Estimates from a network trained on simulations for known or invented materials

[ML-HSE06] gadolinium indate (GdInO3) [R3c] (remark: without LO-TO splitting): maximum zone-center phonon frequency (no LO-TO splitting) = 617 1/cm
[ML-r2SCAN+rVV10, without spin-orbit coupling, averaged at 300 K, over all directions] BaInGaSe4 [C2/m]: average hole effective mass = 1.02 mₑ
[ML-HSE06] Cs3KY4Te8O24 [Cmcm]: estimated band gap = 4.41 eV
[ML-r2SCAN+rVV10] C14H18O3 [P1]: rigidity modulus = 5.4 GPa
[ML-HSE06] Ba3Ca2Ge2N6 [C2/c], vacancy on the N sublattice (VN) (remark: further charges may be stable): (+/0) charge transition level above the VBM = 2.25 eV
[ML-r2SCAN+rVV10 with HSE06 band edges] tungsten disulphide (WS2) [P6_3/mmc], N-for-S substitution (NS) (remark: further charges may be stable): (0/-) charge transition level above the VBM = 0.15 eV
[ML-r2SCAN with HSE06 band edges] SrWO4 [I41/a], Hf on W's site (remark: further charges may be stable): (0/-) charge transition level above the VBM = 2.15 eV
[ML-PBEsol + spin-orbit coupling] HfNiSb4O6 [Immm]: room-temperature resistivity = 24.5 μΩ·cm
[ML-r2SCAN with hybrid band edges] 4H-SiC channel with an amorphous Si0.7Zr0.3O1.45N0.36 dielectric (remark: a learned potential made the glass; this method failed a lab check): conduction band lineup (Si0.7Zr0.3O1.45N0.36 measured from 4H-SiC) = 1.54 eV
[ML-r2SCAN] Cr on Si(001), with segregated Te: energy per unit interface area = 1.24 J/m²
[ML-r2SCAN with hybrid band edges] amorphous Ge0.9Y0.1O1.95 on InGaAs2 (remark: a learned potential made the glass; this method failed a lab check): conduction band lineup (Ge0.9Y0.1O1.95 measured from InGaAs2) = 1.65 eV
[ML-r2SCAN] Ba16Sr13Mg3In8 [Cmmm]: estimated band gap = 0.00 eV
[ML-r2SCAN] MgTa2S4 [Fd-3m]: rigidity modulus = 27.5 GPa
[ML-r2SCAN] Sc2RhZn [Pmma]: room-temperature resistivity = 21.8 μΩ·cm
[ML-HSE06] yttrium hexacyanocobaltate (YCo(CN)6) [P6_3/mmc], (10-10) slab, from the bulk band edges: VBM depth below vacuum = 8.68 eV
[ML-r2SCAN] Ba6Nd3NbBr2O18 [Fm-3m] (remark: 4f levels left out): estimated band gap = 2.85 eV